Surrogate-model predictions for real and hypothetical materials (not simulated directly).

amorphous Sc0.5Si0.5O1.5N0.17 on Si / ML-r²SCAN with hybrid band edges (remark: a learned potential made the glass; this method failed a lab check) / ΔEc (Sc0.5Si0.5O1.5N0.17 relative to Si): 1.9 eV
KTlF3 [P-1], at 300 K / ML-r²SCAN / monoisotopic lattice thermal conductivity: 0.7 W/mK
CdSb2 (cadmium antimonide) [I4_122], S_i / an ML model of the study of a defect (r²SCAN+rVV10, against HSE06's band edges) (remark: further charges may be stable) / defect formation energy at mid-gap under the most favorable growth conditions: 1.2 eV
Er2Co12P7 (erbium cobalt phosphide) [Amm2] / ML-r²SCAN / plasma frequency ωp: 1.5 eV
Te7O6F30 [P-1] / ML-r²SCAN+rVV10 / valence-band hole effective mass: 32 m_0
alpha-lithium hexafluoroaluminate, Tb_Li, Δμ at the growth limit of lowest defect ΔHf / ML-r²SCAN with HSE06 band edges (remark: further charges may be stable) / formation energy (EF = Eg/2): -0.3 eV
amorphous As43Ta32Sc25 oxide / ML-r²SCAN (remark: a learned potential made the glass) / ΔEf: -2.7 eV per atom
intermetallic TiRhMg [P6_3/mmc] / ML-r²SCAN / compression modulus: 126 GPa